Properties predicted by machine learning for real and hypothetical materials (not first-principles results)

ML-r²SCAN+U run on monoclinic Cu1 F7 Fe1 Sr1 (No. 9) finished: estimated Eg = 2.41 eV
ML-r²SCAN with HSE06 band edges run on trigonal Ba1 Ga1 H1 Sn1 (No. 156), Mg-on-Ga substitution (remark: further charges may be stable) finished: trap level Et − Ev (1+/0) = 0.01 eV
ML-r²SCAN with HSE06's shift run on amorphous Ti74P19Y7 oxide (remark: a learned potential made the glass; this method failed a lab check) finished: estimated optical band gap Eg from the Tauc plot = 4.13 eV
ML-r²SCAN on a learned potential's paths run on trigonal Cr6 Ge15 Sc16 (No. 164), Sc vacancy diffusion, path: the easiest finished: diffusion barrier = 1.30 eV